Estimates, from a fitted model

Columns: ML-estimated second-order elastic constant C12 [GPa]; ML-estimated volume per atom V₀ [Å³]; ML-estimated Debye temperature [K]
Fe0.78Ni0.22: 124 12.07 397
Ru0.83Rh0.17 intermetallic: 191 13.58 520
Ni2.39Mn0.04Fe0.47Ca0.12Al1.98C3O12: 112 9.35 641
cubic ZrSi0.6874Ge0.2946 (Fm-3m, #225): 86 17.86 480
CrNi2Sn: 140 13.63 260
zinc copper oxide Zn2.8424Cu0.1496O4: 126 11.41 421
Al2Ag intermetallic: 70 16.88 317
Li4SiN2O: 47.9 9.12 766
barium strontium manganese oxide Ba0.71Sr0.29MnO3: 76 12.79 418
C3Ge2Mg: 80 13.31 492
KLiSeO4: 22.8 15.48 312
Rh3Au intermetallic: 190 14.50 355
cesium magnesium fluoride CsMgF3: 26.9 16.58 324
zinc fluoride ZnF: 56 13.76 287
Nb0.46Mo0.54 intermetallic: 147 16.57 375
DyAl3 intermetallic: 45.9 19.27 402
Ta0.7Cr0.3 intermetallic: 167 16.35 311
F2: 3.57 15.15 157
Li2Zr3: 33.2 21.6 276
cobalt silicide Co15Si26: 138 12.55 575
S0.51Ta0.49: 120 15.59 353
LuMn2B2C: 102 10.61 500
FeCoGa: 134 12.12 381
MgZnY0.01Fe3.99O8: 141 10.58 574